## AlGaN2(000-1) covered by ZrGe
ML-r²SCAN results
specific interfacial energy: 0.96 J m⁻²

## ZnO(0001) covered by IrO2
ML-r²SCAN results
specific interfacial energy: 1.17 J m⁻²

## CaAu5 on c-BN(001)
ML-r²SCAN results
specific interfacial energy: 3.87 J m⁻²

## InGaP2(110) covered by YAu
ML-r²SCAN results
specific interfacial energy: -0.62 J m⁻²

## Pt3In on AlGaSb2(001)
ML-r²SCAN results
specific interfacial energy: -0.54 J m⁻²

## Si(100) covered by Hf3Ge2, with Pt segregation
ML-r²SCAN results
specific interfacial energy: 0.27 J m⁻²

## ScIr on InP(110)
ML-r²SCAN results
specific interfacial energy: 0.30 J m⁻²

## GaN(0001) covered by La2Ni3
ML-r²SCAN results
specific interfacial energy: 0.42 J m⁻²

## AlGaN2(10-10) covered by CrB2
ML-r²SCAN results
specific interfacial energy: 2.38 J m⁻²

## ZnTe(110) covered by Mn5Si3
ML-r²SCAN results
specific interfacial energy: 2.56 J m⁻²

## MgIr2 on 4H-SiC(0001)
ML-r²SCAN results
specific interfacial energy: 0.95 J m⁻²

## ZnSe(001) covered by ZrNi2Si2
ML-r²SCAN results
specific interfacial energy: 0.82 J m⁻²

## AlN(000-1) covered by Ta
ML-r²SCAN results
specific interfacial energy: 2.11 J m⁻²

## O-terminated diamond(110) covered by YS
ML-r²SCAN results
specific interfacial energy: -3.44 J m⁻²

## SiGe(100) covered by RhTe2
ML-r²SCAN results
specific interfacial energy: 0.58 J m⁻²

## LaZn5 on O-terminated diamond(001)
ML-r²SCAN results
specific interfacial energy: -3.70 J m⁻²